According to ML-r²SCAN+rVV10, the ThH2-structured Pt2Si(100)–Cu(001) interface has an interlayer distance at the interface of 1.99 Å.